ML estimates for real and hypothetical materials:

ML-r²SCAN+rVV10 predicts that Rb₂OZr₂ (C2/m, #12) has an E_f of -0.93 eV atom⁻¹. ML-r²SCAN+U predicts that N₃RhO₆ (Cc, #9) has a hole effective mass of 3.7 m₀.